Machine-learning estimates, not calculations

{"formula": "R-3c Ga2O3(0001) on P-3m1 Ba5Ta4O15(0001)", "xc": "surrogate r²SCAN+rVV10", "work of separation per unit area [J m⁻²]": 1.32}
{"formula": "KF(100) (Fm-3m) covered by PtIn2(110) (Fm-3m)", "xc": "surrogate r²SCAN+rVV10", "remark": "this method failed a lab check: work of separation", "work of separation per unit area [J m⁻²]": 0.3}
{"formula": "Ia-3 In2O3(110) on R-3m B(11-20)", "xc": "surrogate r²SCAN+rVV10", "work of separation per unit area [J m⁻²]": 2.45}
{"formula": "CoB(001) (Pnma) covered by PdGa(100) (P213)", "xc": "surrogate r²SCAN+rVV10", "work of separation per unit area [J m⁻²]": 3.71}
{"formula": "Ca3SnO(100) (Pm-3m) covered by KLaTe2(10-14) (R-3m)", "xc": "surrogate r²SCAN+rVV10", "work of separation per unit area [J m⁻²]": 0.95}
{"formula": "DyCl3(010) (Cmcm) covered by YSi(111) (Cmcm)", "xc": "surrogate r²SCAN+rVV10", "remark": "this method failed a lab check: work of separation", "work of separation per unit area [J m⁻²]": 0.72}
{"formula": "V(111) (Im-3m) covered by Sb2Te(0001) (P-3m1)", "xc": "surrogate r²SCAN+rVV10", "work of separation per unit area [J m⁻²]": 3.03}
{"formula": "R-3m Sr2NI(10-14) on I-42d CuBSe2(110)", "xc": "surrogate r²SCAN+rVV10", "work of separation per unit area [J m⁻²]": 0.49}
{"formula": "Pnma PdGe(111) on P4/nmm InBi(001)", "xc": "surrogate r²SCAN+rVV10", "work of separation per unit area [J m⁻²]": 1.19}
{"formula": "R-3m Bi4Se3(0001) on P6/mmm ScB2(0001)", "xc": "surrogate r²SCAN+rVV10", "work of separation per unit area [J m⁻²]": 2.89}
{"formula": "Pt2Ge3(100) (Pnma) covered by TaP(101) (I41md)", "xc": "surrogate r²SCAN+rVV10", "work of separation per unit area [J m⁻²]": 3.39}
{"formula": "SnO2(101) (P42/mnm) covered by IrGe(001) (Pnma)", "xc": "surrogate r²SCAN+rVV10", "remark": "this method failed a lab check: work of separation", "work of separation per unit area [J m⁻²]": 1.48}